Estimates from a network trained on simulations for known or invented materials (not simulated directly)

Q: What does ML-r2SCAN+rVV10 give for I4/m XeIF7(001) on Fm-3m Cu(100) (remark: this method failed a lab check)?
A: The W<sub>sep</sub> is 1.50 J/m².